Formula & Space group & System & Theory & Remark & Result \\
\hline
monolayer ZrNCl on Ag(110) & - & - & ML-r2SCAN+rVV10 & - & unrelaxed work of separation 0.47 J/m² \\
V$_2$MoO$_6$ & P4$_2$/mnm & neutral vacant vanadium site, V-rich growth conditions & ML-r2SCAN+U & - & defect formation energy 5.44 eV \\
Ta$_2$AuPd & I4/mmm & - & ML-r2SCAN & - & plasma frequency 6.07 eV \\
C$_{11}$H$_{18}$N$_2$Sn & P$\bar{1}$ & - & ML-HSE06 & - & estimated band gap 3.80 eV \\
SrGdCo2O5 & P4/nmm & neutral O vacancy, O-rich & ML-r2SCAN+U & - & defect formation energy 3.06 eV \\
TlGa$_{19}$As$_{20}$ & I$\bar{4}$ & Ga interstitial & ML-HSE06 & further charges may be stable & transition level above valence band (+1/0) 1.13 eV \\
K3NaSn & I-43m & - & ML-r2SCAN & - & energy of formation -0.17 eV per atom \\
Y2ZrCu3Ni3 & P4/nmm & - & ML-r2SCAN & - & bulk modulus 114 GPa \\
NiPdZn$_4$ & C2/m & - & ML-r2SCAN & - & plasma frequency 7.18 eV \\
lanthanum selenite & P2$_1$/c & - & ML-HSE06 & - & energy of formation -1.94 eV per atom \\
RbSbS$_2$ & R$\bar{3}$m & (0001) slab & ML-r2SCAN+rVV10 & - & ionization potential 1.85 eV \\
YbAuSb$_2$ & P4/nmm & - & ML-r2SCAN & - & shear modulus 22.7 GPa \\
a-HfO$_2$–Ba$_3$Co interface & - & - & ML-r2SCAN & a learned potential made the glass & unrelaxed work of separation 2.37 J/m² \\
AcLaI$_4$F$_2$ & P6$_3$/mmc & - & ML-r2SCAN+rVV10 & - & hole mass 1.30 m_e \\
a-ZrO$_2$–crystalline HfZrN$_2$ interface & - & - & ML-r2SCAN & a learned potential made the glass; this method failed a lab check & effective work function 3.63 eV \\
In$_2$AlAs$_3$ & Imm2 & - & ML-r2SCAN+rVV10 & - & estimated band gap 0.86 eV \\
CdS/In0.8125Ga0.1875As0.1875P0.8125 on InAs(001) & - & - & ML-HSE06 + spin-orbit coupling & this method failed a lab check & hole barrier from the first layer into the second -0.99 eV \\
GaAs$_{0.5}$Sb$_{0.5}$/In$_{0.5625}$Ga$_{0.4375}$As$_{0.0625}$P$_{0.9375}$ heterostructure, strained to InP$_{0.5}$Sb$_{0.5}$ (001) & - & - & ML-HSE06 + spin-orbit coupling & this method failed a lab check & hole barrier from the first layer into the second 0.46 eV \\
Ba$_3$CaCu & Pm$\bar{3}$m & - & ML-r2SCAN & - & shear modulus 8.1 GPa \\
La$_4$Ga$_3$B$_3$O$_{15}$ & P1 & (100) slab, from the bulk band edges & ML-HSE06 & - & ionization potential 6.90 eV \\
stack with U oxide between amorphous SiO$_2$ and amorphous HfO$_2$ & - & - & ML-r2SCAN & a learned potential made the glass; this method failed a lab check; the HfO2 is largely crystalline & threshold shift -0.257 V \\
Na$_2$CdSnSe$_2$S$_2$ & Fmm2 & Ag on the Cd site, under the most favorable growth conditions for the defect & ML-r2SCAN+rVV10 with HSE06 band edges & further charges may be stable & formation energy with Fermi level in mid gap 0.46 eV \\
Ti4Sb3 & I-43d & (100) surface & ML-r2SCAN & - & work function 4.12 eV \\
Al$_4$C$_2$SeS & I$\bar{4}$ & Cl on the S site, under the most favorable growth conditions for the defect & ML-r2SCAN with HSE06 band edges & further charges may be stable & formation energy with Fermi level in mid gap -0.01 eV \\